Machine-learning estimates, not calculations

crystal  symmetry  case  method  remark  result
2H-WSe2  P63/mmc  nearest-neighbor pair of a beryllium atom at an interstitial site and bromine in place of one selenium atom  surrogate HSE06  shallow levels aren't counted  charge transition level (+3/+2) below the conduction band minimum 1 eV
β-Ga2O3  -  nearest-neighbour pair of In substituting for Ga and Se occupying one O site  estimated HSE06  -  binding energy at E_F = the conduction band's bottom -0.1 eV
diamond-cubic Ge  Fd-3m  As_Ge-Ba_Ge complex  ML-predicted HSE06  shallow levels aren't counted  transition level for +1/0 relative to the VBM 0.35 eV
litharge-type SnO  -  one C atom in place of a host O atom immediately neighbouring the Cu interstitial  ML-estimated HSE06  -  binding energy (Fermi level at the conduction band's bottom) 0.41 eV
wurtzite ZnO  -  substitutional Te on the O site paired with the Zn monovacancy at nearest-neighbour distance  ML-predicted HSE06  shallow levels aren't counted  transition level above valence band (-1/-2) 2.02 eV
hafnon, HfSiO4  -  B on Hf's site next to Fe on Si's site  ML-estimated HSE06  shallow levels aren't counted  ε(-2/-3) above the valence band maximum 4.94 eV
InGaZnO4  P2/m  B_Ga substitution paired with Li replacing a Ga atom, an ordered alloy  ML-estimated HSE06  -  neutral complex dissociation energy 0.64 eV
4H-SiC  P63mc  F_i defect next to Sn on the Si sublattice  ML-HSE06  -  equilibrium binding energy at mid-gap 0.19 eV
wurtzite GaN  -  nearest-neighbour pair of substitutional Sr on the Ga site and Li occupying one Ga site  ML-predicted HSE06  shallow levels aren't counted  E(-2/-3) − E_VBM 2.2 eV
low quartz (SiO2)  -  C on O's site next to Zn on Si's site  surrogate HSE06  -  binding energy (positive if they attract) (between neutral defects) 5.28 eV
zinc-blende CdTe  -  Be_int in the +2 charge state  ML-estimated r2SCAN  -  long-range migration barrier 0.66 eV
wurtzite AlN  -  complex of a single Mn atom replacing Al and an empty Al lattice site at nearest-neighbour separation  estimated HSE06  -  binding energy (positive if they attract) (Mn_Al(0) + v_Al(-1) → Mn_Al–v_Al(-1)) 0.83 eV
InP  F-43m  Ni on interstitial sites carrying total charge 0, zinc-blende  estimated HSE06  -  diffusion barrier 0.72 eV
diamond cubic Si  Fd-3m  silver at a silicon site paired with a manganese atom at an interstitial site  ML-estimated HSE06  -  binding energy (positive if they attract) (Ag_Si(-1) + Mn_i(0) → Ag_Si–Mn_i(-1)) 1.85 eV
fluorite CaF2  -  O_F-N_i pair  ML-predicted HSE06  shallow levels aren't counted  position of the 0/-1 level above the VBM 5.16 eV
orthorhombic Si2N2O  -  extra, interstitial C atom beside Hf replacing a Si atom  estimated HSE06  shallow levels aren't counted  transition level below conduction band (-1/-2) 2.39 eV
SiGe, ordered as zinc blende (the real alloy is random)  -  silicon vacancy next to interstitial carbon  estimated HSE06  shallow levels aren't counted  ε(+1/0) referenced to the valence band edge 0.12 eV
Y2O3  Ia-3  S on O moving with a neighbouring V_O in the 0 charge state, bixbyite  surrogate r2SCAN  -  migration barrier 2.66 eV
beta-Si3N4  P63/m  carbon on the nitrogen site next to a Zr_Si substitution  ML-estimated HSE06  shallow levels aren't counted  transition level above valence band (-1/-2) 5.24 eV
2H-WS2  -  complex of lithium at a tungsten site and zinc at a tungsten site  ML-estimated HSE06  shallow levels aren't counted  E(-1/-2) − E_VBM 0.86 eV
2H-MoS2  -  one Ti atom in place of a host Mo atom adjacent to substitutional Mg on the Mo site  estimated HSE06  -  Fermi-level-dependent binding energy at the conduction band's bottom -1.63 eV
rutile GeO2  -  diffusing In interstitials carrying total charge +3  surrogate HSE06  -  migration enthalpy 0.58 eV
C  Fd-3m  interstitial beryllium diffusion, diamond-cubic, charge 0  estimated HSE06  -  long-range migration barrier 1.7 eV
monoclinic HfO2  -  Re in interstitial configuration in charge state +3  ML-predicted HSE06  -  long-range migration barrier 3.19 eV
bixbyite In2O3  -  one N atom in an interstitial position next to Mo at a site normally held by In  ML-predicted HSE06  -  binding energy (positive if they attract) (Mo_In(+2) + N_i(0) → Mo_In–N_i(+2)) 1.64 eV
ZrO2  -  diffusing K interstitials [+1], tetragonal  ML-estimated r2SCAN  -  migration barrier 1.49 eV
ZrSiO4  I41/amd  migration of interstitial beryllium, zircon-type, charge +2  ML-predicted HSE06  -  migration energy 0.42 eV
YF3  -  mobile interstitial Ga, q = +1, orthorhombic  estimated r2SCAN  -  hopping barrier for long-range diffusion 0.92 eV
tetragonal SrTiO3  -  1NN complex of Ca at a site normally held by Ti with Na substituting for Sr  surrogate HSE06  shallow levels aren't counted  ε(-1/-3) referenced to the valence band edge 1 eV
α-Al2O3  -  Al on O's site next to Ca on Al's site  ML-estimated HSE06  -  energy released by the reaction Al_O(+3) + Ca_Al(-1) → Al_O–Ca_Al(+2) 2.68 eV
zinc-blende GaP  -  C at an interstitial site in the first coordination shell of a single Hf atom replacing Ga  surrogate HSE06  -  binding energy (positive if they attract) (Fermi level at the valence band's top) -0.05 eV
anatase TiO2  I41/amd  Mo on Ti's site next to Ni on Ti's site  surrogate HSE06  -  reaction energy gain for Mo_Ti(0) + Ni_Ti(-2) → Mo_Ti–Ni_Ti(-2) 0.05 eV